{"compound": "BaYPd2Zn intermetallic", "space_group": "Imm2, No. 44", "method": "ML-r²SCAN", "absorptive part of the interband relative permittivity at 1.25 eV": 23}